Estimates, from a fitted model

ML-estimated Debye temperature [K]
Mn$_4$LaP$_{12}$, 640
Ba$_{0.92}$Ni$_4$Sb$_{5.4}$Sn$_{6.6}$, 265
Rh$_{0.27}$Ru$_{0.73}$, 520
Rh$_4$Ag$_{12}$Ca$_3$, 254
CeZn3, 256
TaSiS$_2$, 335
HoSb2Pt2, 190
Re$_3$Ge$_{6.7}$Ga$_{0.3}$, 430
BaDyScSiO6, 460
Sn$_3$V$_5$ (#140), 349
Pt$_{0.75}$N$_{0.25}$, 240
Bi$_{11}$La$_7$Br$_4$ (#62), 177
Rh$_2$Ta, 315
LiTi2Se4, 260
Ni$_2$Bi$_2$ZnTi, 259
Cd$_4$NiS$_2$, 219
SnW$_5$Ge$_2$, 321
SrSi$_2$As$_2$, 332
TaPr5Pd (Cmcm), 149
Au0.147Pt0.003Cu0.15Te0.7, 184
Sc6CrBr2O11, 469
HoRu4Ge2, 329
InPS$_2$, 213
K2.75Na0.25SmAs2S8, 203
Pb$_3$AuEu$_5$ (#193), 144
Gd$_{0.6}$Ru$_{0.4}$, 190
LaSrB4, 557
PtZnSc$_4$Ca$_3$S$_{12}$, 331
ordered AgAlS$_{0.5}$Se$_{1.5}$ (#5), 221
Ni$_2$RuB$_3$, 600
Cr$_{0.99}$Os$_{1.01}$As, 372
Co$_2$CsAs$_2$, 247